Surrogate-model predictions

zinc-blende GaAs, copper–lithium complex (Cu_Ga–Li_Ga) / surrogate HSE06 hybrid DFT (remark: shallow levels aren't counted) / (3−/2−) level's depth below the conduction band minimum: 0.58 eV
rhombohedral LaAlO3, germanium–zirconium complex (Ge_La–Zr_La) / estimated HSE06 hybrid DFT (remark: shallow levels aren't counted) / (−/0) level relative to the valence band maximum: 4.75 eV
SiC (F-43m), Hf migration by the interstitial mechanism, 3C, charge +1 / estimated HSE06 hybrid DFT / migration barrier: 1.81 eV
m-HfO2, copper–fluorine complex (Cu_i–F_i) / ML-estimated HSE06 hybrid DFT (remark: shallow levels aren't counted) / (0/+) level relative to the valence band maximum: 2.62 eV
ZnTe (F-43m), germanium–potassium complex (Ge_Zn–K_i) / ML-estimated HSE06 hybrid DFT / binding energy (positive = bound) for neutral pair from neutral constituents: 0.25 eV
β-Ga2O3 (C2/m), boron–hydrogen complex (B_Ga–H_i) / estimated HSE06 hybrid DFT / binding energy (positive = bound) for neutral pair from neutral constituents: 0.57 eV
wurtzite GaN (P63mc), B on Ga's site next to interstitial Na / surrogate HSE06 hybrid DFT / binding energy (positive = bound) for (B_Ga–Na_i)• from B_Ga× + Na_i•: 0.26 eV
B4 ZnO, chlorine–tantalum complex (Cl_O–Ta_Zn) / ML-predicted HSE06 hybrid DFT (remark: shallow levels aren't counted) / (2+/3+) level relative to the valence band maximum: 1.64 eV
alpha-quartz SiO2, oxygen vacancy next to a vanadium interstitial defect / ML-HSE06 hybrid DFT / binding energy (positive = bound) for (V_O–vanadium_i)•• from V_O× + vanadium_i••: 0.79 eV
cubic Y2O3 (Ia-3), carbon–oxygen complex (C_O–O_i) / estimated HSE06 hybrid DFT / binding energy (positive = bound) for (C_O–O_i)× from C_O•• + O_i′′: 3.16 eV
InGaZnO4 (P2/m), aluminum–phosphorus complex (Al_Zn–P_Zn), long-range-ordered alloy / ML-predicted HSE06 hybrid DFT / binding energy (positive = bound) for Fermi level at the conduction band minimum: -0.23 eV
hexagonal BN, silicon–zirconium complex (Si_B–Zr_B) / surrogate HSE06 hybrid DFT / binding energy (positive = bound) for (Si_B–Zr_B)× from Si_B× + Zr_B×: 1.61 eV